Wherever a method is named below, the value is a machine-learned estimate of what it would give, not a calculation or measurement. Some random noise has been added.

Turning to fluorite-type SrF2(111) coated with Fe(110), with C at an areal density of 3.5 nm^-2 at the boundary (remark: this method failed a lab check: a work of adhesion's change between two substrates), the ML-predicted r²SCAN+rVV10 work of separation (relaxed separated slabs minus the joined interface, per unit area, with the impurity on its preferred side) amounts to 0.62 J/m².
Here the relaxed interfacial work of separation for Cu(001) deposited over 10.7 atoms of S per square nanometre on rhombohedral oxyfluoride-type YOF(0001) (remark: this method failed a lab check: a work of adhesion's change between two substrates) is given by ML-predicted r²SCAN+rVV10 as 0.5 J/m².
For the Eb (neutral defects, energy released on pairing) of Cl replacing O neighboring an interstitial Cl atom in beta-Ga₂O₃ (No. 12), ML-predicted HSE yields 1.12 eV.
Question: For the vacancy–Fe complex (V_O–Fe_La) in rhombohedral perovskite lanthanum aluminum oxide, what is the binding energy (positive if they attract) (between neutral defects) in ML-predicted HSE? Answer: 1.3 eV.
In ML-predicted r²SCAN, the solute segregation energy (energy with the dopant at its preferred interface site less that with it in the semiconductor) associated with an extra W atom between lattice sites at the plane of contact between NbGe2 (CrSi2 type) and Si(111) (remark: an idealized interface) is -2.94 eV.
The relaxed interfacial work of separation that ML-predicted r²SCAN assigns to the Sb(0001)/TiSi2(111) (C54 type) interface with 8.0e14 B atoms per square centimetre (remark: not checked against measurements) is about 0.38 J/m².
Estimated segregation energy (best interface site versus semiconductor bulk, negative values favour pile-up) for substitutional In on the Si site placed at the Zr5Ge3 (Mn5Si3 type)-on-Si(001) interface (remark: an idealized interface) (ML-predicted r²SCAN): -2.5 eV.
The ML-predicted HSE data give the binding energy E<sub>b</sub> (neutral pair from neutral constituents, positive = bound) for B<sub>Si</sub>–N<sub>i</sub> in zinc-blende Si<sub>0.5</sub>Ge<sub>0.5</sub> (No. 216, an ordered alloy) as 1.0 eV.
When the (W_Ti–Ni_i) defect complex in tetragonal SrTiO3 (I4/mcm) is treated with ML-predicted HSE, the complex binding energy (neutral defects, positive means attraction) is about 2.00 eV.
Property: minimum segregation energy (interface minus semiconductor interior, at the most favourable site); system: Mg substituting for Si placed at the Zr5Te4 (relaxed from COD 8101423)-on-Si(001) interface (remark: an idealized interface); ML-predicted r²SCAN value: about -2.5 eV.
With exchange and correlation described by ML-predicted HSE, the E_b for neutral defects (positive means attraction) for a complex of Cd on the Si site and an interstitial Cr atom (Cd_{Si}–Crᵢ) in quartz (silica) (P3₂21) is 8.9 eV.
